Task: estimate the ML-r²SCAN+U+rVV10 result for RbMgICl6 [Cm, #8].
Answer: CBM effective mass 2.8 m_0